Provenance: each value below was estimated by a machine-learned model emulating the named method, and none was calculated or measured. Some random noise has been added.

Here the relaxed work of separation (impurity left on the energetically preferred surface) for the Al(001)/polar orthorhombic hafnia-type ZrO2(100) boundary decorated with O at a coverage of 3/4 ML (remark: this method failed a lab check: a work of adhesion's change between two substrates) is given by estimated r2SCAN+rVV10 as 1.87 J/m².
Based on estimated r2SCAN, the dopant segregation energy for one F atom in an interstitial position placed at the Sn-on-Si(110) interface (remark: an idealized interface) is estimated at -1.9 eV.
The short answer is that the estimated r2SCAN segregation energy (final minus initial energy as the dopant leaves the semiconductor interior for the best interface site) for Hf at an interstitial site at the junction of Mo3Ge and Ge(111) (remark: an idealized interface) is about -2.1 eV.
With exchange and correlation described by estimated HSE06, the defect-pair binding energy for quartz-type GeO2 containing one Sr atom in place of a host Ge atom and F at an interstitial site as nearest neighbours (remark: all defects neutral) is 2.1 eV.
Our estimated r2SCAN estimate of the best-site segregation energy (interface minus semiconductor interior) for a substitutional Sb atom where Zr3Au meets Si(110) (remark: an idealized interface) is about -0.90 eV.
Here the best-site segregation energy for a substitutional Zn atom at the Si(001) face beneath a layer of Rh (fcc) (remark: an idealized interface) is given by estimated r2SCAN as -1.2 eV.
Result for the vacancy-centred SSe2V cluster in Ge (remark: all defects neutral), estimated HSE06 level, overall binding energy: 6.6 eV.
This section concerns a single Cu interstitial held at a single Sb2V defect in Si, whose trapping energy (energy released when the neutral cluster binds one more neutral interstitial) in estimated HSE06 is about 2.9 eV.
Estimated r2SCAN predicts the relaxed work of separation (impurity left on the energetically preferred surface) for LiF(001) (rock salt structure) coated with In(101), with H at a dose of 1.3e15 cm^-2 at the boundary (remark: not checked against measurements) to be 0.2 J/m2.
Density functional theory with estimated HSE06 puts the pair stabilization energy (energy saved by combining two neutral defects into a neutral complex) for the first-neighbour pair formed by Se substituting for P and a single Cu atom replacing In in InP at 1.3 eV.
Our estimated r2SCAN+rVV10 estimate of the work of separation after relaxation for the Tl(0001)/PtCoO2(11-20) (delafossite structure) interface with an amount of H equivalent to 1.50 ML (remark: this method has passed no lab check, and failed one on pairs that react) is about 0.9 J/m2.
